Estimated by a model fitted to DFT

wurtzite BeO, V_O–W_Be center by ML-predicted DFT-HSE06 (remark: shallow levels aren't counted) => E(-2/-3) - E_VBM 8.39 eV
zinc-blende SiGe (No. 216), O_i–Cu_i center, ordered alloy phase by estimated DFT-HSE06 (remark: shallow levels aren't counted) => E(+1/-1) - E_VBM 1 eV
zinc-blende AlAs, Ti_Al–I_As center by ML-DFT-HSE06 (remark: shallow levels aren't counted) => E(+2/+1) - E_VBM 0.99 eV
4H-SiC, O_C–F_C center by ML-estimated DFT-HSE06 (remark: shallow levels aren't counted) => E(+3/+2) - E_VBM 1.44 eV
beta-Ga2O3 (C2/m), interstitial F next to interstitial Ga by ML-estimated DFT-HSE06 (remark: shallow levels aren't counted) => E(+2/0) - E_VBM 4 eV
wurtzite AlN (No. 186), O_N–C_Al center by estimated DFT-HSE06 (remark: shallow levels aren't counted) => E(0/-2) - E_VBM 4.45 eV
magnesium oxide MgO (No. 225), Nb_Mg–Al_Mg center by ML-DFT-HSE06 (remark: shallow levels aren't counted) => E(+1/0) - E_VBM 6.27 eV
tetragonal TiSrO3, Ta_Ti–I_O center by surrogate DFT-HSE06 (remark: shallow levels aren't counted) => E(+4/+2) - E_VBM 0.69 eV
zircon-type HfSiO4, V_Hf–Ta_Si center by ML-DFT-HSE06 (remark: shallow levels aren't counted) => E(-3/-4) - E_VBM 6.86 eV
theta-Al2O3, S_O–S_O center by ML-predicted DFT-HSE06 (remark: shallow levels aren't counted) => E(+4/+3) - E_VBM 0.19 eV
cubic GaP, O_P–Hf_Ga center by ML-DFT-HSE06 (remark: shallow levels aren't counted) => E(+2/0) - E_VBM 0.8 eV
ferroelectric orthorhombic HfO2, Cd_Hf–As_O center by surrogate DFT-HSE06 (remark: shallow levels aren't counted) => E(-1/-2) - E_VBM 3.04 eV
c-In2O3, Mn_i–Si_In center by ML-predicted DFT-HSE06 (remark: shallow levels aren't counted) => E(+3/+2) - E_VBM 1.6 eV
tungstenite (WS2) (No. 194), Y_W–Cl_S center by surrogate DFT-HSE06 (remark: shallow levels aren't counted) => E(0/-1) - E_VBM 0.28 eV
anatase TiO2 (No. 141), Sb_Ti–Fe_Ti center by ML-predicted DFT-HSE06 (remark: shallow levels aren't counted) => E(+1/0) - E_VBM 1.38 eV
baddeleyite (ZrO2), O_i–Li_i center by ML-predicted DFT-HSE06 (remark: shallow levels aren't counted) => E(+1/-1) - E_VBM 2.15 eV
α-GaN, Ga_i–W_Ga center by ML-estimated DFT-HSE06 (remark: shallow levels aren't counted) => E(+3/+2) - E_VBM 1.7 eV
diamond cubic Si, Co_i–Pt_Si center by ML-DFT-HSE06 (remark: shallow levels aren't counted) => E(+1/0) - E_VBM 0.48 eV
indium gallium zinc oxide InGaZnO4 (No. 10), Li_Zn–Cd_Ga center, ordered alloy phase by estimated DFT-HSE06 (remark: shallow levels aren't counted) => E(+1/0) - E_VBM 0.33 eV
2H-WSe2 (No. 194), N_i–Re_W center by ML-DFT-HSE06 (remark: shallow levels aren't counted) => E(+1/0) - E_VBM 0.41 eV
sinoite (Si2N2O), F_N–Al_Si center by ML-predicted DFT-HSE06 (remark: shallow levels aren't counted) => E(-1/-3) - E_VBM 6.08 eV
ZB GaAs, La_Ga–Cu_Ga center by surrogate DFT-HSE06 (remark: shallow levels aren't counted) => E(0/-1) - E_VBM 0.25 eV
wurtzite ZnO (No. 186), Sn_Zn–Sc_Zn center by ML-DFT-HSE06 (remark: shallow levels aren't counted) => E(+2/+1) - E_VBM 2.03 eV
C (Fd-3m), Ge on C's site next to interstitial Fe by ML-DFT-HSE06 (remark: shallow levels aren't counted) => E(+1/0) - E_VBM 3.48 eV
2H-MoS2 (No. 194), H_i–B_Mo center by ML-DFT-HSE06 (remark: shallow levels aren't counted) => E(0/-1) - E_VBM 0.15 eV
h-BN, C_B–Ag_B center by ML-DFT-HSE06 (remark: shallow levels aren't counted) => E(0/-1) - E_VBM 2.08 eV
hexagonal La2O3 (P-3m1), Ca on La's site next to interstitial F by surrogate DFT-HSE06 (remark: shallow levels aren't counted) => E(0/-1) - E_VBM 1.15 eV
C-type Y2O3, B_Y–Ag_Y center by ML-predicted DFT-HSE06 (remark: shallow levels aren't counted) => E(+1/0) - E_VBM 1.03 eV
sphalerite ZnSe, C_i–Nb_Zn center by ML-estimated DFT-HSE06 (remark: shallow levels aren't counted) => E(+2/+1) - E_VBM 0.02 eV
hafnium zirconium oxide HfZrO4 (No. 7), N_i–La_Hf center, ordered alloy phase by ML-estimated DFT-HSE06 (remark: shallow levels aren't counted) => E(0/-2) - E_VBM 2.73 eV
cubic Sc2O3 (No. 206), W_Sc–Nb_Sc center by ML-estimated DFT-HSE06 (remark: shallow levels aren't counted) => E(+5/+4) - E_VBM 1.82 eV
calcium fluoride CaF2 (No. 225), Ni_Ca–Be_Ca center by estimated DFT-HSE06 (remark: shallow levels aren't counted) => E(-3/-4) - E_VBM 9.31 eV